Approximate values from a learned model for known or invented materials

CeB₁₂H₁₂ in No. 159 / ML-r2SCAN shifted to the HSE06 gap / direct optical absorption onset E_onset at 1 μm⁻¹ 1.44 eV
TlNb₃O₆(SeO₃)₂ in No. 173 / ML-r2SCAN shifted to the HSE06 gap / direct optical absorption onset E_onset at 1 μm⁻¹ 4.24 eV
AcFe₃(GaO₃)₄ in No. 146 / ML-r2SCAN+U shifted to the HSE06 gap / direct optical absorption onset E_onset at 1 μm⁻¹ 3.89 eV
ZnH2Mo2N7 in C2/c / ML-r2SCAN shifted to the HSE06 gap / direct optical absorption onset E_onset at 1 μm⁻¹ 1.79 eV
Ba₃CdGe₂O₈ in No. 164 / ML-r2SCAN shifted to the HSE06 gap / direct optical absorption onset E_onset at 1 μm⁻¹ 5.20 eV
LaAl3(AsO3)4 in R32 / ML-r2SCAN shifted to the HSE06 gap / direct optical absorption onset E_onset at 1 μm⁻¹ 5.41 eV
BaNa₂SnTeS₃ in No. 7 / ML-r2SCAN+rVV10 shifted to the HSE06 gap / direct optical absorption onset E_onset at 1 μm⁻¹ 3.04 eV
TlH₂AsO₄ in No. 122 / ML-r2SCAN shifted to the HSE06 gap / direct optical absorption onset E_onset at 1 μm⁻¹ 5.47 eV